According to ML-r²SCAN, a (301) slab of ordered Hf₀.₈Ti₀.₂C (I4/m) has a specific surface energy of 1.9 J/m2.

According to ML-r²SCAN, the (110) surface of Sc5Ti2N8 (Immm) has a specific surface energy of 1.2 J/m2.